ML estimates for materials that may not exist:

According to ML-r2SCAN with HSE06 band edges, Cl_{O} in Y₂O₂(O₂) (space group C2/m) (remark: further charges may be stable) has an E(+/0) - E_VBM of 2.20 eV. At the ML-r2SCAN+rVV10 with HSE06 band edges level, Fm-3m ZrC(100) on Cmcm DyCl3(001) (remark: this method failed a lab check; 4f levels left out) shows a Schottky barrier to the conduction band of 0.29 eV. At the ML-DFT (r2SCAN) level, KSr₃Sn₁₁ReO₁₆ (space group P1) shows a bulk modulus K of 31.4 GPa. According to an ML model of a dielectric-dependent hybrid+SOC, PbZrO3/Ca0.5Pb0.5ZrO3 on PbZrO3(001) (remark: this method failed a lab check) has a barrier height for electrons going from PbZrO₃ to Ca₀.₅Pb₀.₅ZrO₃ of 1.01 eV. At the ML-r2SCAN+rVV10 with HSE06 band edges level, the trigonal BaMg₂P₂(101̄1)/ferroelectric orthorhombic HfO₂(110) heterojunction shows a barrier height for holes going from BaMg₂P₂ to HfO₂ of 3.17 eV. According to ML-r2SCAN+rVV10, rhombohedral RbLaS₂(101̄4) deposited on orthorhombic GeAsSe(001) (remark: this method failed a lab check) has a work of separation W_sep of 0.32 J/m2. At the ML-DFT (PBEsol) level, V₃ScN (space group Cmcm) shows a bulk modulus K of 174 GPa. At the ML-DFT (r2SCAN) level, the (117) surface of BaAg4As3 (space group P4/mmm) shows a γ_surf of 0.53 J/m2. At the ML-r2SCAN+rVV10 with HSE06 band edges level, the body-centered cubic Nb(110)/MoS₃(001) [P2₁/m] contact (remark: this method failed a lab check) shows a Schottky barrier to the conduction band of 0.23 eV. At the ML-DFT (r2SCAN) level, FrTaN₂ (space group I4̄2d) shows an electron effective mass m* of 0.51 m_0. At the ML-r2SCAN+rVV10 with HSE06 band edges level, the cubic ZrIr₃(100)/t-ZrO₂(001) contact (remark: this method failed a lab check) shows a Schottky barrier to the conduction band of 1.35 eV. According to ML-r2SCAN+rVV10, amorphous Si₁₅.₆Al₁₂.₄Ti₄.₂Zr₃.₂O₆₄.₆ (remark: a learned potential made the glass) has an elastic modulus (E) of 90 GPa. According to ML-r2SCAN+rVV10, amorphous Si₃₇.₆Zr₃.₃O₁₄.₂N₄₅ (remark: a learned potential made the glass) has a density of 3.18 g/cc. According to ML-DD-r2SCANH with spin-orbit coupling, FrRbGa₂O₄ (space group Pbca) has an estimated bandgap energy of 6.28 eV. According to ML-r2SCAN+rVV10, the (11-1) surface of KNa2ErI6 (space group C2) has a γ_surf of 0.21 J/m2. At the ML-HSE06+SOC level, an InSb/Al₀.₇₅Ga₀.₂₅As₀.₂₅Sb₀.₇₅ heterostructure on In₀.₈₁₂₅Ga₀.₁₈₇₅Sb(001) (remark: this method failed a lab check) shows a barrier height for electrons going from InSb to Al₀.₇₅Ga₀.₂₅As₀.₂₅Sb₀.₇₅ of 0.38 eV. At the ML-DFT (r2SCAN) level, the a-Al₂O₃/largely disordered IrTi interface, with 2 O/nm² at the interface (remark: a learned potential made the glass; this method failed a lab check) shows an effective work function (EWF) of 4.29 eV. According to ML-r2SCAN+U, the Ni₃Fe₈TeO₁₈ (101̄1) surface (space group P3) (from the bulk band edges) has an ionization energy of 6.78 eV. At the ML-DFT (r2SCAN) level, crystalline Hf3MoN4 on amorphous Al2O3 with 7 O/nm² between them (remark: a learned potential made the glass) shows an unrelaxed work of separation of 4.35 J/m2. At the ML-r2SCAN, quasi-harmonic to first order level, CdGeAs₂ (space group I4̄2d) shows an αV/3 at 300 K (r2SCAN) of 6.5 ppm/°C. According to ML-DFT (r2SCAN), BaZn2V2O8 (space group I41/acd) has an electronic contribution to the dielectric constant of 4.11. At the ML-DFT (r2SCAN) level, V_{La}⁰ in LaAgIn₂ (space group Cmcm) (La-rich conditions) shows a defect formation enthalpy ΔHf of 3.02 eV. According to ML-DFT (r2SCAN), Tm₂NiSi₃ (space group Fmmm) has a modulus of rigidity of 82 GPa. At the ML-r2SCAN+rVV10 level, amorphous In₂₀.₂Hf₁₆.₅O₆₃.₃ (remark: a learned potential made the glass) shows an energy of formation ΔEf of -2.71 eV/atom.